formula  space group  functional  13 component of the elastic stiffness tensor in Voigt notation [GPa]
Y4PtCu3  C2/m  ML-r2SCAN meta-GGA  59
IrPtAg2  Cmmm  ML-r2SCAN meta-GGA  125
ZnGa4As4Te  R3m  ML-r2SCAN meta-GGA  29
YbMn4InO9  Pbam  ML-r²SCAN+U  119
Y4BSc3  Cmmm  ML-r²SCAN+rVV10  33
Ti4In2Ga9Fe3Tc8  C2  ML-r2SCAN meta-GGA  103
Ru2O3Cl3  R-3  ML-r2SCAN meta-GGA  20
Mn2FeTi2HSi4NdO16  P-1  ML-r²SCAN+U  93
In6AgZn  C2/m  ML-r2SCAN meta-GGA  39
Sr2CoGa2  C2/m  ML-r2SCAN meta-GGA  21
In6RhO12  R-3  ML-r2SCAN meta-GGA  123
Na4W2O13  P1  ML-r²SCAN+U  26
MgMn2P4O12  C2  ML-r²SCAN+U  67
Sr2Cu3Ge  Fmmm  ML-r2SCAN meta-GGA  36
Cr5Ge3B  P63/mcm  ML-r2SCAN meta-GGA  40
La11Co4Ge6  C2/m  ML-r2SCAN meta-GGA  35
BaMn2N3  Cmcm  ML-r2SCAN meta-GGA  44
LiYS2  R-3m  ML-r2SCAN meta-GGA  23
C4H5MnN9  P2_1/c  ML-r²SCAN+rVV10  16
NaCO5  C2/c  ML-r²SCAN+U  16
Sr2PdGe3Si4  P-4m2  ML-r2SCAN meta-GGA  54
HfGa2In3  R-3  ML-r2SCAN meta-GGA  46
Na4Cu3F10  C2  ML-r²SCAN and HSE06  40
ReSb2  C2/m  ML-r2SCAN meta-GGA  68
TbIr3B2  P6/mmm  ML-r2SCAN meta-GGA  193
NbZn5Al  P4/mmm  ML-r2SCAN meta-GGA  78
Al5Rh(BO3)6  Cc  ML-r2SCAN meta-GGA  117
CsFe3(SO4)2(OH)6  R-3m  ML-r²SCAN+U  22
SrGa2O4  P21/c  ML-r2SCAN meta-GGA  55
Ti2CrIn4Si8  Pm  ML-r2SCAN meta-GGA  45
ZrCuGe  P4/nmm  ML-r2SCAN meta-GGA  83
Ca2Tm3SiS5  C2/m  ML-r2SCAN meta-GGA  44